Surrogate-model predictions

Task: estimate the surrogate HSE06 result for titanium on the aluminum site beside substitutional sodium on the aluminum sublattice in α-Al2O3 (remark: shallow levels aren't counted).
Answer: ε(+1/0) above the valence band maximum 0.86 eV

Q: What does ML-estimated HSE06 give for a complex of a F_i interstitial and a Ni atom at an interstitial site in cubic diamond (C) (remark: shallow levels aren't counted)?
A: The thermodynamic charge transition level (0/-1) from the valence band is 3.34 eV.

Task: estimate the ML-HSE06 result for the Y_Al substitutional defect with the Ba_Al substitutional defect as its nearest neighbour in wurtzite AlN (P63mc) (remark: shallow levels aren't counted).
Answer: thermodynamic charge transition level (0/-1) from the valence band 1.62 eV

Q: What does surrogate DFT-HSE06 give for an Ag substitutional on Si next to a vanadium interstitial defect in beta-silicon nitride (remark: shallow levels aren't counted)?
A: The (−/2−) thermodynamic transition level above the valence band edge is 3.29 eV.

Task: estimate the surrogate HSE06 result for the nearest-neighbour pair of the Sn-on-In substitution and the Ga-on-P substitution in zinc-blende InP (remark: shallow levels aren't counted).
Answer: 0/-1 charge-state transition energy above the VBM 0.81 eV

Q: What does ML-HSE06 give for the nearest-neighbour configuration of an extra C atom between lattice sites and the B-on-In substitution in CuAu-type InGaAs2 (an ordered alloy) (remark: shallow levels aren't counted)?
A: The transition level above valence band (+2/+1) is 0.3 eV.

Q: What does ML-estimated HSE06 give for substitutional titanium on the zinc sublattice next to an extra, interstitial nitrogen atom in wurtzite ZnO (remark: shallow levels aren't counted)?
A: The energy of the +2/+1 transition above the valence band top is 0.33 eV.

Task: estimate the ML-predicted HSE06 result for a defect pair of interstitial Na and interstitial vanadium in bixbyite In2O3 (#206) (remark: shallow levels aren't counted).
Answer: E(4+/3+) - E_VBM 1.66 eV

Q: What does ML-estimated DFT-HSE06 give for a complex of a substitutional Fe impurity at the C site and a substitutional vanadium impurity at the Si site in 4H-carborundum (remark: shallow levels aren't counted)?
A: The transition level above valence band (+3/+2) is 0.1 eV.

Q: What does surrogate HSE06 give for C on O's site next to interstitial Co in cubic Sc2O3 (Ia-3) (remark: shallow levels aren't counted)?
A: The transition level above valence band (+1/0) is 3.04 eV.

Q: What does surrogate HSE06 give for the Ag_Si-V_Si pair in silicon (remark: shallow levels aren't counted)?
A: The location of ε(+1/0) above the valence band edge is 0.14 eV.

Q: What does ML-HSE06 give for the H_i defect and a single O atom replacing S on neighbouring sites in cubic ZnS (remark: shallow levels aren't counted)?
A: The thermodynamic charge transition level (+1/-1) from the valence band is 2.35 eV.

Task: estimate the ML-HSE06 result for Mn on Hf's site next to W on Hf's site in baddeleyite-type HfO2 (remark: shallow levels aren't counted).
Answer: ε(-3/-4) referenced to the valence band edge 5.57 eV

Task: estimate the ML-estimated HSE06 result for the Zr-on-Ga substitution adjacent to Mn at a site normally held by Ga in beta-Ga2O3 (remark: shallow levels aren't counted).
Answer: transition level above valence band (+2/+1) 1.32 eV

Q: What does ML-predicted HSE06 give for Re on the Si sublattice immediately neighbouring substitutional Al on the Si site in alpha-quartz SiO2 (P3221) (remark: shallow levels aren't counted)?
A: The E(+1/0) − E_VBM is 2.62 eV.

Task: estimate the ML-estimated HSE06 result for substitutional As on the Y sublattice next to Nb substituting for Y in cubic Y2O3 (remark: shallow levels aren't counted).
Answer: position of the +1/0 level above the VBM 3.79 eV

Q: What does estimated HSE06 give for the V_Ca-Cu_i pair in CaF2 (Fm-3m) (remark: shallow levels aren't counted)?
A: The transition level above valence band (+1/0) is 1.73 eV.

Task: estimate the estimated HSE06 result for a complex of one Lu atom in place of a host Hf atom and Sc occupying one Si site at nearest-neighbour separation in HfSiO4 (I41/amd) (remark: shallow levels aren't counted).
Answer: location of ε(-1/-2) above the valence band edge 1.29 eV

Task: estimate the ML-predicted HSE06 result for the Hf-on-Ti substitution with substitutional Te on the O site as its nearest neighbour in rutile TiO2 (P42/mnm) (remark: shallow levels aren't counted).
Answer: position of the +7/+6 level above the VBM 0.21 eV

Q: What does ML-estimated HSE06 give for a complex of a Zr_Sr substitution and an extra, interstitial Ni atom in tetragonal SrTiO3 (I4/mcm) (remark: shallow levels aren't counted)?
A: The +3/+2 ionization level above the VBM is 2.83 eV.

Q: What does ML-estimated HSE06 give for substitutional Bi on the Ge sublattice paired with Te at a Ge site in germanium (remark: shallow levels aren't counted)?
A: The +3/+1 charge-state transition energy above the VBM is 0.24 eV.

Task: estimate the ML-HSE06 result for the nearest-neighbour configuration of Sc at a site normally held by La and Ag at a site normally held by La in hexagonal La2O3 (remark: shallow levels aren't counted).
Answer: 0/-2 level relative to the VBM 1.3 eV

Q: What does ML-HSE06 give for a complex of an empty Ga lattice site and the Li interstitial at nearest-neighbour separation in wurtzite GaN (remark: shallow levels aren't counted)?
A: The +1/0 ionization level above the VBM is 0.67 eV.

Task: estimate the ML-estimated HSE06 result for Te substituting for O paired with a W_Ge substitution in rutile GeO2 (remark: shallow levels aren't counted).
Answer: +2/+1 level, VBM-referenced 2.61 eV